Machine-learning estimates, not calculations

Q: What does ML-estimated HSE06 give for vacancy-assisted Zr on Y sites (with V_Y) [-2] in rhombohedral YOF?
A: The kinetic barrier to long-range diffusion is 3.23 eV.

Task: estimate the estimated r2SCAN result for Se_O bound to a nearest-neighbour O vacancy in charge state 0 in Al2O3 (corundum).
Answer: migration enthalpy 4.78 eV